- Im-3m W(110) on R-3m MoB2(01-12): ML-r2SCAN+rVV10 contact potential 0.5 eV
- I4/m Nb4N5(001) on Pa-3 CuS2(100): ML-r2SCAN+rVV10 contact potential -2.4 eV
- TaN(11-20) [P-6m2] grown on NiSi(011): ML-r2SCAN+rVV10 contact potential -0.2 eV
- I41/amd Mo2N(001) on R-3m Y2C(0001): ML-r2SCAN+rVV10 contact potential -0.3 eV
- C2/m Ta2Te3(20-1) on Pnma Ni2Ge(001): ML-r2SCAN+rVV10 contact potential 0.0 eV
- Ti3O(0001) grown on ScS(100): ML-r2SCAN+rVV10 contact potential 1.9 eV
- WSi2(101) grown on Ta2AlC(0001): ML-r2SCAN+rVV10 contact potential 0.1 eV
- Ti2GaC(0001) grown on RuO2(110): ML-r2SCAN+rVV10 contact potential -0.8 eV
- YSi(001) grown on Cu(110), lattice match 3: ML-r2SCAN+rVV10 contact potential -1.3 eV
- NbP(103) grown on Ga(001): ML-r2SCAN+rVV10 contact potential 0.8 eV
- P-3m1 PtTe2(0001) on Cmcm ZrGe(001): ML-r2SCAN+rVV10 contact potential 0.8 eV
- Sn(100) grown on Ti2AlN(0001): ML-r2SCAN+rVV10 contact potential -0.8 eV